| Compound | Space group | Case | Method | Remark | Result |
|---|---|---|---|---|---|
| lanthanum gallium garnet (La₃Ga₅O₁₂) | Ia3̄d | Co_{Ga} defect | an ML model of the study of a defect (r²SCAN, against HSE06's band edges) | further charges may be stable | defect's formation energy in mid-gap, under the growth that favours it 0.3 eV |
| Al1 In1 Na2 Se4 | I4̄2m | V_{In} defect, in the growth environment that most promotes this defect | ML-r²SCAN+rVV10 with HSE06 band edges | further charges may be stable | formation energy with Fermi level in mid gap 1.8 eV |
| BaAsSe3 | P21/c | F on Se's site, in the growth that favours it most | ML-r²SCAN+rVV10 with HSE06 band edges | further charges may be stable | formation energy with Fermi level in mid gap 1.2 eV |
| tetraphosphorus tetrasulfide (P₄S₄) | P2₁/c | Brᵢ defect | an ML model of the study of a defect (r²SCAN+rVV10, against HSE06's band edges) | further charges may be stable | defect's formation energy in mid-gap, under the growth that favours it 1.8 eV |
| ordered AlSb₀.₅As₀.₅ | I4̄2d | Nᵢ defect, in the growth environment that most promotes this defect | ML-r²SCAN+rVV10 with HSE06 band edges | further charges may be stable | formation energy with Fermi level in mid gap 3.4 eV |
| BaTiIrO6 | P312 | interstitial Ti, in the growth that favours it most | ML-r²SCAN with HSE06 band edges | further charges may be stable | formation energy with Fermi level in mid gap 1.6 eV |
| CaGa2O4 | Pnma | Ce on Ga's site | an ML model of the study of a defect (r²SCAN, against HSE06's band edges) | further charges may be stable | defect's formation energy in mid-gap, under the growth that favours it 1.3 eV |
| As4 Be2 Ge1 Si1 | I4̄ | Tl_{Si} defect, in the growth environment that most promotes this defect | ML-r²SCAN with HSE06 band edges | further charges may be stable | formation energy with Fermi level in mid gap 0.7 eV |
| carborundum (SiC) | P6₃mc | Nb_{Si} defect | an ML model of the study of a defect (r²SCAN, against HSE06's band edges) | further charges may be stable | defect's formation energy in mid-gap, under the growth that favours it 3.5 eV |
| Cd3 Cs2 Te4 | P4₂/mcm | V_{Cd} defect | an ML model of the study of a defect (r²SCAN+rVV10, against HSE06's band edges) | further charges may be stable | defect's formation energy in mid-gap, under the growth that favours it 0.6 eV |
| zinc tin trioxide (ZnSnO₃) | R3c | Brᵢ defect | an ML model of the study of a defect (r²SCAN, against HSE06's band edges) | further charges may be stable | defect's formation energy in mid-gap, under the growth that favours it 6.5 eV |
| Mg2 O3 Sr1 | Immm | Hᵢ defect | an ML model of the study of a defect (r²SCAN, against HSE06's band edges) | further charges may be stable | defect's formation energy in mid-gap, under the growth that favours it 1.3 eV |
| La1 N4 P1 Rb1 Y1 | Pna2₁ | N_{Y} defect, in the growth environment that most promotes this defect | ML-r²SCAN with HSE06 band edges | further charges may be stable | formation energy with Fermi level in mid gap 5.2 eV |
| Ba4Ti3O10 | Fmm2 | Sr on Ba's site, in the growth that favours it most | ML-r²SCAN with HSE06 band edges | further charges may be stable | formation energy with Fermi level in mid gap 0.1 eV |
| C₅H₃NO₅ | C2/c | V_{O} defect, in the growth environment that most promotes this defect | ML-r²SCAN with HSE06 band edges | further charges may be stable | formation energy with Fermi level in mid gap 1.1 eV |
| Ca2 O6 Ta1 Y1 | P2₁/c | W_{Ta} defect, in the growth environment that most promotes this defect | ML-r²SCAN with HSE06 band edges | further charges may be stable | formation energy with Fermi level in mid gap -0.4 eV |
| Cu2 Mg1 S8 Sn3 | R3̄m | Cu_{S} defect, in the growth environment that most promotes this defect | ML-r²SCAN+rVV10 with HSE06 band edges | further charges may be stable | formation energy with Fermi level in mid gap 1.2 eV |
| Na7NbO6 | R3 | Fe on Nb's site | an ML model of the study of a defect (r²SCAN, against HSE06's band edges) | further charges may be stable | defect's formation energy in mid-gap, under the growth that favours it 0.3 eV |
| Ge1 P4 Sn1 Zn2 | I4̄ | Ge_{Sn} defect, in the growth environment that most promotes this defect | ML-r²SCAN with HSE06 band edges | further charges may be stable | formation energy with Fermi level in mid gap 0.0 eV |
| Ag1 Al1 S4 Zn2 | I4̄2m | Yb_{Ag} defect, in the growth environment that most promotes this defect | ML-r²SCAN with HSE06 band edges | further charges may be stable | formation energy with Fermi level in mid gap 1.4 eV |
| Cs1 Hf2 N3 | R3̄m | Sn_{Cs} defect | an ML model of the study of a defect (r²SCAN, against HSE06's band edges) | further charges may be stable | defect's formation energy in mid-gap, under the growth that favours it 2.1 eV |
| MgCd2Se2S | Cmc21 | N on Se's site, in the growth that favours it most | ML-r²SCAN+rVV10 with HSE06 band edges | further charges may be stable | formation energy with Fermi level in mid gap 2.7 eV |
| Ba1 Hg1 Mg2 S4 | I4̄2m | Ba_{Hg} defect, in the growth environment that most promotes this defect | ML-r²SCAN with HSE06 band edges | further charges may be stable | formation energy with Fermi level in mid gap 1.7 eV |
| Cs3TaP8 | I4/mcm | Ta on Cs's site, in the growth that favours it most | ML-r²SCAN with HSE06 band edges | further charges may be stable | formation energy with Fermi level in mid gap 3.8 eV |
| ordered Ba₁.₅Ca₀.₅Si | Ibam | Hᵢ defect, in the growth environment that most promotes this defect | ML-r²SCAN with HSE06 band edges | further charges may be stable | formation energy with Fermi level in mid gap 0.3 eV |
| scandium sesquisulfide (Sc₂S₃) | Fddd | Mn_{Sc} defect | an ML model of the study of a defect (r²SCAN, against HSE06's band edges) | further charges may be stable | defect's formation energy in mid-gap, under the growth that favours it 0.3 eV |
| In2 Se5 | C2/m | Cd_{In} defect | an ML model of the study of a defect (r²SCAN+rVV10, against HSE06's band edges) | further charges may be stable | defect's formation energy in mid-gap, under the growth that favours it 0.0 eV |
| Pb2B2S5 | P41212 | interstitial B, in the growth that favours it most | ML-r²SCAN+rVV10 with HSE06 band edges | further charges may be stable | formation energy with Fermi level in mid gap 1.9 eV |
| ordered Mg₀.₇₅Cd₀.₂₅Te | P4̄3m | Hᵢ defect | an ML model of the study of a defect (r²SCAN+rVV10, against HSE06's band edges) | further charges may be stable | defect's formation energy in mid-gap, under the growth that favours it 2.0 eV |
| GaN | F$\bar{4}$3m, #216 | gold-on-nitrogen substitution, in the growth limit that most favours this defect | ML-r²SCAN with HSE06 band edges | further charges may be stable | formation energy with Fermi level in mid gap 5.7 eV |
| Hg1 Na2 S4 Si1 | I4̄ | Agᵢ defect | an ML model of the study of a defect (r²SCAN+rVV10, against HSE06's band edges) | further charges may be stable | defect's formation energy in mid-gap, under the growth that favours it 0.8 eV |
| SrSnV2O8 | P-3m1 | O vacancy, in the growth that favours it most | ML-r²SCAN with HSE06 band edges | further charges may be stable | formation energy with Fermi level in mid gap 1.1 eV |